ML-r²SCAN+rVV10 gives the (0001) surface of GeBr2 in P-3m1 an E_surf of 0.11 J/m².

ML-r2SCAN predicts that Hf2Cu on AlAs(001) has an interfacial energy of 0.36 J/m².

ML-r2SCAN gives CaZr2Fe3O11 in C2/c, No. 15 an E_f of -2.43 eV/atom.

ML-r²SCAN+rVV10 gives Sb7AsF32 in P-1, No. 2 an average electron effective mass of 0.96 mₑ.

ML-r²SCAN+rVV10 with HSE06 band edges predicts that the tetragonal TaO2(100)/rhombohedral MgPSe3(0001) interface (remark: this method failed a lab check) has an electron injection barrier of 1.14 eV.

ML-r²SCAN+rVV10 gives an As(01-12) contact to single-layer GeS an ideal work of separation (unrelaxed) of 0.40 J/m².

ML-HSE06 with spin–orbit coupling gives the junction between Ge0.75Si0.25 and ZnS (substrate: Ge(001)) (remark: this method failed a lab check) a valence-band edge of Si0.25Ge0.75 above that of ZnS of 1.67 eV.

ML-r2SCAN gives the (100) surface of Fe3O2(BO3) ludwigite in Pbam, No. 55 a DFT-r2SCAN adsorption energy of atomic hydrogen of -0.59 eV.

ML-r²SCAN and r²SCAN+rVV10 predicts that HgBe3Te4 in Pmn21 has a static relative permittivity of 10.5.

ML-r2SCAN gives MoO2F2 in R32, No. 155 (remark: without LO-TO splitting) an ω_max(Γ) of 1016 1/cm.

ML-r2SCAN gives crystalline Nb3TcN4 on amorphous ZrO2 with 7 O/nm² between them (remark: a learned potential made the glass) a work of separation W_sep without relaxation of 4.12 J/m².

ML-r²SCAN with HSE06 band edges gives a HfGe contact on ZnS(001) (remark: this method failed a lab check) an electron injection barrier of 0.98 eV.

ML-r2SCAN predicts that MgReMoN in C2, No. 5 has an α_V/3 at 300 K of 6.0 10⁻⁶/K.

ML-r²SCAN+rVV10 with HSE06 band edges predicts that I4mm Pb2ZrTiO6(110) [perovskite (100)] on I4/mmm Sr3Ti2O7(001), fit 2 has a valence-band edge of Pb2ZrTiO6 above that of Sr3Ti2O7 of 0.80 eV.

ML-r2SCAN predicts that AcBiO3 in R3c, No. 161 (evaluated at temperature T = 300 K) has an isotopically pure lattice thermal conductivity of 2.55 W/(m K).

ML-r²SCAN with HSE06's shift predicts that tantalum germanium oxynitride glass (Ge/(Ta+Ge) = 0.11, N/(N+O) = 0.39) (remark: a learned potential made the glass; this method failed a lab check) has a predicted Tauc optical gap of 3.34 eV.

ML-r2SCAN gives TaSiSb in P4/nmm, No. 129 an intrinsic resistivity at 300 K of 35.7 μΩ-cm.

ML-HSE06 predicts that SrCaMn2F12 in P-43m has a predicted bandgap energy of 5.20 eV.

ML-HSE06 predicts that ordered W0.5Mo0.5O3 in R3m, No. 160 has an ε_inf of 4.88.

ML-r²SCAN+rVV10 predicts that the TiAl(101)/CaMoO4(112) interface (remark: this method failed a lab check) has a work of separation of 1.71 J/m².

ML-HSE06 predicts that Sr6CaLa8BeO20 in P2_1/c, No. 14 has a predicted bandgap energy of 4.71 eV.

ML-r2SCAN gives RbRaY5GeWO14 in P-1, No. 2 an isotopically pure average lattice thermal conductivity at 300 K (r2SCAN, BTE) of 2.30 W/(m K).

an ML model of a dielectric-dependent hybrid with spin–orbit coupling gives the junction between BiLu0.25Al0.75O3 and AgNbO3 (substrate: SrTiO3(001)) (remark: this method failed a lab check) a valence-band edge of BiAl0.75Lu0.25O3 above that of AgNbO3 of -0.23 eV.

ML-r2SCAN gives Hf2GeO6 in C222 a bulk modulus B of 208 GPa.

ML-r2SCAN gives AgGeSnP3 in Cm, No. 8 an α_V/3 at 300 K of 6.6 10⁻⁶/K.

ML-r2SCAN gives a neutral calcium monovacancy (V_Ca) in Ca2LaZn4Si4 in Immm, No. 71 (at the Ca-rich extreme) an E_form of 3.03 eV.

ML-r2SCAN predicts that Ba2IrGa3Sn4 in P-4m2, No. 115 has an ω_p of 3.90 eV.

ML-r2SCAN gives La9Zr4Zn2Ni21Rh6 in R-3m, No. 166 an ω_p of 2.02 eV.

ML-r²SCAN+rVV10 with HSE06 band edges predicts that Fm-3m RbCl(110) on F-43m ZnTe(110) has a valence-band edge of RbCl above that of ZnTe of -3.31 eV.

ML-HSE06 gives K2Fe2TiO6 in C2221 a predicted bandgap energy of 4.28 eV.

ML-r²SCAN+rVV10 gives Li6CaI8 in C2/m, No. 12 an effective hole mass of 1.30 mₑ.

ML-r²SCAN+rVV10 with HSE06 band edges gives the trigonal La2O3(0001)/orthorhombic CsPbBr3(010) heterojunction a valence-band edge of La2O3 above that of CsPbBr3 of -1.42 eV.